# Estimates from a network trained on simulations for real and hypothetical materials (not first-principles results)

* monoclinic AlNiTe4 (P2/m, #10): ML-r²SCAN+rVV10 θ_Debye 170 K
* ThNiBi2 (Cc): ML-r²SCAN θ_Debye 196 K
* Sc2CoGe2 (Cm): ML-r²SCAN θ_Debye 436 K
* tetragonal SnTeS (I-4, #82): ML-r²SCAN+rVV10 θ_Debye 147 K
* InSiSbO6 (P42nm): ML-r²SCAN θ_Debye 650 K
* Sc5P4O (I4): ML-r²SCAN θ_Debye 566 K
* tetragonal Li15Sc45Ag12Au4 (P4mm, #99): ML-r²SCAN θ_Debye 313 K
* monoclinic C4H14MgN2O10As2 (P21, #4): ML-r²SCAN+rVV10 θ_Debye 423 K
* tetragonal Zr5Zn4Al (P4/mmm, #123): ML-r²SCAN θ_Debye 310 K
* tetragonal Rh3ZnTl2 (P4/mmm, #123): ML-r²SCAN θ_Debye 273 K
* tetragonal La2PdMn7 (P4mm, #99): ML-r²SCAN θ_Debye 273 K
* HgMg4Se5 (P3m1): ML-r²SCAN+rVV10 θ_Debye 212 K